melt-quenched amorphous Si₂₁.₂Sc₉.₅Sr₇.₂O₅₉.₁N₃.₁ by ML-r2SCAN (remark: a learned potential made the glass) => form. energy -3.10 eV/atom
melt-quenched amorphous Si₂₈.₆Ga₁₀.₆O₃₆.₅N₂₄.₃ by ML-r2SCAN (remark: a learned potential made the glass) => form. energy -1.97 eV/atom
amorphous Sb53Mg29Sr13Ti5 oxide by ML-r2SCAN (remark: a learned potential made the glass) => form. energy -2.36 eV/atom
melt-quenched amorphous Si₁₇.₂Al₁₅.₇Ti₆.₃O₄₁.₄N₁₉.₅ by ML-r2SCAN (remark: a learned potential made the glass) => form. energy -2.36 eV/atom
amorphous La70Si30 oxynitride with 9% N by ML-r2SCAN (remark: a learned potential made the glass) => form. energy -3.29 eV/atom
melt-quenched amorphous Si₂₀.₇Sr₁₄.₂Ta₅.₇O₃₈.₆N₂₀.₈ by ML-r2SCAN (remark: a learned potential made the glass) => form. energy -2.39 eV/atom
melt-quenched amorphous gallium-arsenic-selenium (11 at.% Ga, 31 at.% As and 58 at.% Se) by ML-r2SCAN+D3 (remark: a learned potential made the glass) => form. energy -0.17 eV/atom
melt-quenched amorphous Al-Si-Ti-O (cation ratio Al:Si:Ti = 49:38:13) by ML-r2SCAN (remark: a learned potential made the glass) => form. energy -3.03 eV/atom
melt-quenched amorphous silicon-arsenic-antimony-tellurium-selenium (7 at.% Si, 22 at.% As, 8 at.% Sb, 25 at.% Te and 38 at.% Se) by ML-r2SCAN+D3 (remark: a learned potential made the glass) => form. energy -0.06 eV/atom
melt-quenched amorphous Sr₁₃.₃Ta₁₂.₆Si₁₂.₂O₄₇.₇N₁₄.₂ by ML-r2SCAN (remark: a learned potential made the glass) => form. energy -2.62 eV/atom
melt-quenched amorphous Si₂₀La₁₇.₆Sr₁.₆O₄₆.₉N₁₄ by ML-r2SCAN (remark: a learned potential made the glass) => form. energy -2.88 eV/atom
melt-quenched amorphous La-Si-Y-O (cation ratio La:Si:Y = 53:42:5) by ML-r2SCAN (remark: a learned potential made the glass) => form. energy -3.44 eV/atom
melt-quenched amorphous arsenic-tellurium-selenium (21 at.% As, 72 at.% Te and 7 at.% Se) by ML-r2SCAN+D3 (remark: a learned potential made the glass) => form. energy 0.11 eV/atom
amorphous La61Al20Si11Ta8 oxide by ML-r2SCAN (remark: a learned potential made the glass) => form. energy -3.46 eV/atom
melt-quenched amorphous Si₂₇.₄Sr₁₄.₇O₃₄.₇N₂₃.₂ by ML-r2SCAN (remark: a learned potential made the glass) => form. energy -2.31 eV/atom
amorphous Si53Sc39Y8 oxynitride with 25% N by ML-r2SCAN (remark: a learned potential made the glass) => form. energy -2.77 eV/atom
melt-quenched amorphous silicon-arsenic-selenium (14 at.% Si, 8 at.% As and 78 at.% Se) by ML-r2SCAN+D3 (remark: a learned potential made the glass) => form. energy -0.13 eV/atom
melt-quenched amorphous Ge₂₅.₄Al₁₄.₃O₃₆.₈N₂₃.₅ by ML-r2SCAN (remark: a learned potential made the glass) => form. energy -1.79 eV/atom
melt-quenched amorphous La-doped SiO₂ (16 cation % La) by ML-r2SCAN (remark: a learned potential made the glass) => form. energy -3.04 eV/atom
melt-quenched amorphous germanium-silicon-antimony-tellurium (4 at.% Ge, 17 at.% Si, 16 at.% Sb and 63 at.% Te) by ML-r2SCAN+D3 (remark: a learned potential made the glass) => form. energy 0.01 eV/atom
melt-quenched amorphous Sc-Si-O (cation ratio Sc:Si = 71:29) by ML-r2SCAN (remark: a learned potential made the glass) => form. energy -3.41 eV/atom
amorphous Ge24As10Se66 by ML-r2SCAN+D3 (remark: a learned potential made the glass) => form. energy -0.13 eV/atom
melt-quenched amorphous tellurium-sulfur (79 at.% Te and 21 at.% S) by ML-r2SCAN+D3 (remark: a learned potential made the glass) => form. energy 0.08 eV/atom
melt-quenched amorphous Y-Si-Al-O (cation ratio Y:Si:Al = 39:32:29) by ML-r2SCAN (remark: a learned potential made the glass) => form. energy -3.34 eV/atom
melt-quenched amorphous Si₃₃.₄Mg₃.₃O₅₀N₁₃.₃ by ML-r2SCAN (remark: a learned potential made the glass) => form. energy -2.44 eV/atom
melt-quenched amorphous Ta₂₁.₅Si₁₁.₁O₅₀.₆N₁₆.₉ by ML-r2SCAN (remark: a learned potential made the glass) => form. energy -2.37 eV/atom
melt-quenched amorphous arsenic-antimony-selenium-oxygen (25 at.% As, 14 at.% Sb, 8 at.% Se and 53 at.% O) by ML-r2SCAN+D3 (remark: a learned potential made the glass) => form. energy -1.12 eV/atom
melt-quenched amorphous Al-Sr-Si-Sc-O (cation ratio Al:Sr:Si:Sc = 44:25:24:7) by ML-r2SCAN (remark: a learned potential made the glass) => form. energy -3.20 eV/atom
melt-quenched amorphous Si₂₁.₆Ta₁₁.₁O₅₉.₉N₇.₄ by ML-r2SCAN (remark: a learned potential made the glass) => form. energy -2.67 eV/atom
melt-quenched amorphous arsenic-tellurium (34 at.% As and 66 at.% Te) by ML-r2SCAN+D3 (remark: a learned potential made the glass) => form. energy 0.12 eV/atom
melt-quenched amorphous germanium-arsenic-selenium-sulfur (10 at.% Ge, 42 at.% As, 44 at.% Se and 4 at.% S) by ML-r2SCAN+D3 (remark: a learned potential made the glass) => form. energy -0.04 eV/atom
melt-quenched amorphous silicon-antimony-sulfur (26 at.% Si, 11 at.% Sb and 63 at.% S) by ML-r2SCAN+D3 (remark: a learned potential made the glass) => form. energy -0.52 eV/atom